{"formula": "As3N5", "sg": "Cmcm", "xc": "ML-r2SCAN shifted to the HSE06 gap", "direct absorption at 589 nm [per μm]": 0.1}
{"formula": "RbNaNpF6", "sg": "P-31c", "xc": "ML-r2SCAN shifted to the HSE06 gap", "direct absorption at 589 nm [per μm]": 0.0}
{"formula": "Hg₂H₃Cl", "sg": "P3̄m1", "xc": "ML-r2SCAN shifted to the HSE06 gap", "direct absorption at 589 nm [per μm]": 0.0}
{"formula": "Ca7CuNi7Sn7Ge2N17", "sg": "C2", "xc": "ML-r2SCAN shifted to the HSE06 gap", "direct absorption at 589 nm [per μm]": 13.4}
{"formula": "Sn9F10Cl2N2O3", "sg": "P212121", "xc": "ML-r2SCAN+rVV10 shifted to the HSE06 gap", "direct absorption at 589 nm [per μm]": 0.0}
{"formula": "PbSe₂", "sg": "C2/m", "xc": "ML-r2SCAN+rVV10 shifted to the HSE06 gap", "direct absorption at 589 nm [per μm]": 18.8}
{"formula": "Lu3AlO6", "sg": "Cmc21", "xc": "ML-r2SCAN shifted to the HSE06 gap", "direct absorption at 589 nm [per μm]": 0.0}
{"formula": "Rb5TlSe4", "sg": "Pmmn", "xc": "ML-r2SCAN+rVV10 shifted to the HSE06 gap", "direct absorption at 589 nm [per μm]": 0.2}
{"formula": "ZrAg₄O₄", "sg": "P4₂/n", "xc": "ML-r2SCAN shifted to the HSE06 gap", "direct absorption at 589 nm [per μm]": 0.1}
{"formula": "Pt₃ZnS₄", "sg": "P4̄3n", "xc": "ML-r2SCAN+rVV10 shifted to the HSE06 gap", "direct absorption at 589 nm [per μm]": 3.1}
{"formula": "SnTi₃O₈", "sg": "Cmmm", "xc": "ML-r2SCAN+U shifted to the HSE06 gap", "direct absorption at 589 nm [per μm]": 0.0}
{"formula": "SnMnAg₂Se₄", "sg": "I4̄2m", "xc": "ML-r2SCAN shifted to the HSE06 gap", "direct absorption at 589 nm [per μm]": 11.7}
{"formula": "Sc₅Na₅As₄P₆S₃₀", "sg": "Pmmm", "xc": "ML-r2SCAN shifted to the HSE06 gap", "direct absorption at 589 nm [per μm]": 0.0}
{"formula": "Mg6MoVO8", "sg": "Cm", "xc": "ML-r2SCAN+U shifted to the HSE06 gap", "direct absorption at 589 nm [per μm]": 0.0}
{"formula": "Pd₂CuK₂O₆", "sg": "C2/m", "xc": "ML-r2SCAN+U shifted to the HSE06 gap", "direct absorption at 589 nm [per μm]": 0.0}
{"formula": "ordered FrCs₄.₅K₁.₅Rb₂As₃", "sg": "Pnma", "xc": "ML-r2SCAN+rVV10 shifted to the HSE06 gap", "direct absorption at 589 nm [per μm]": 19.9}
{"formula": "HgGdNaF₆", "sg": "P3", "xc": "ML-r2SCAN shifted to the HSE06 gap", "direct absorption at 589 nm [per μm]": 0.0}
{"formula": "SiGe2Se2S", "sg": "Cmc21", "xc": "ML-r2SCAN+rVV10 shifted to the HSE06 gap", "direct absorption at 589 nm [per μm]": 0.6}
{"formula": "HfCa₃Si₂O₉", "sg": "P2₁/c", "xc": "ML-r2SCAN shifted to the HSE06 gap", "direct absorption at 589 nm [per μm]": 0.0}
{"formula": "Ba4ZrSe6", "sg": "R-3c", "xc": "ML-r2SCAN+rVV10 shifted to the HSE06 gap", "direct absorption at 589 nm [per μm]": 0.0}
{"formula": "NaCaGdTcH7", "sg": "C2/m", "xc": "ML-r2SCAN shifted to the HSE06 gap", "direct absorption at 589 nm [per μm]": 0.0}
{"formula": "Np₂CeK₃S₆", "sg": "C2/m", "xc": "ML-r2SCAN+rVV10 shifted to the HSE06 gap", "direct absorption at 589 nm [per μm]": 1.9}
{"formula": "NpYCd₂O₆", "sg": "R3̄", "xc": "ML-r2SCAN+U shifted to the HSE06 gap", "direct absorption at 589 nm [per μm]": 0.0}
{"formula": "PbK₂RbF₅", "sg": "P4/mmm", "xc": "ML-r2SCAN shifted to the HSE06 gap", "direct absorption at 589 nm [per μm]": 0.0}